To the reader: each result here is what a machine-learned model estimates the named functional would give, not a calculation or measurement. Some random noise has been added.

[surrogate r2SCAN] The energy of segregation (dopant at the optimal interface site minus dopant in the semiconductor) for one Ta atom in an interstitial position in the interfacial region of Sr (fcc)/Si(110) (remark: an idealized interface) is -1.3 eV.
The short answer is that the surrogate r2SCAN segregation energy (energy change on moving the dopant from inside the semiconductor to its most stable interface site) for the Ca5Si3 (relaxed from COD 1525743)/Ge(001) interface with N occupying one Ge site (remark: an idealized interface) is -2.02 eV.
For the Co (hcp)/Ge(110) heterointerface hosting a single Al atom replacing Ge (remark: an idealized interface), the surrogate r2SCAN best-site segregation energy (interface minus semiconductor interior) is about -0.95 eV.
With surrogate r2SCAN, the best-site segregation energy (interface minus semiconductor interior) for the C-on-Si substitution sitting between the La (fcc) film and the Si(001) surface (remark: an idealized interface) is -0.55 eV.
